Machine-learning estimates:

With ML-r²SCAN, we obtain for Ti14Co31Si14NiGe7 (P-42m, no. 111) a sunlight absorbed by an opaque piece of 49.2 %.
With ML-r²SCAN, we obtain for BaCaTe2Pd5O2 (C2, no. 5) a sunlight absorbed by an opaque piece of 58.9 %.
With ML-r²SCAN, we obtain for Ti2PdBi (R3m, no. 160) a sunlight absorbed by an opaque piece of 46.5 %.
With ML-r²SCAN, we obtain for Zn2RhIn (I4/mmm) a sunlight absorbed by an opaque piece of 43.5 %.
With ML-r²SCAN, we obtain for Mg6TiAlSnRh (P4/nmm) a sunlight absorbed by an opaque piece of 38.9 %.
Calculations on Mn3Co34Ir6 (P21/c, no. 14) with ML-r²SCAN yield a sunlight absorbed by an opaque piece of 33.1 %.
With ML-r²SCAN, we obtain for Ho2ErNi3Ge6Ru3 (P1, no. 1) a sunlight absorbed by an opaque piece of 47.8 %.
With ML-r²SCAN, we obtain for Ti3IrC (Imma, no. 74) a sunlight absorbed by an opaque piece of 48.2 %.